Estimated by a model fitted to DFT

formula	functional	remark	result
NiSi(111)/Zr(10-11) interface	ML-predicted r²SCAN+rVV10	-	ideal work of separation (W_sep) 4.85 J/m^2
NbP(101)/Sn(101) interface	ML-predicted r²SCAN+rVV10	-	ideal work of separation (W_sep) 1.96 J/m^2
Sr(111) on Ga2O3(100) (β-gallia structure)	ML-predicted r²SCAN+rVV10	this method failed a lab check: a work of adhesion's change between two substrates	separation work 1.35 J/m^2
MoP(0001)/LaBO3(011) interface	ML-predicted r²SCAN+rVV10	this method failed a lab check: work of separation	ideal work of separation (W_sep) 1.49 J/m^2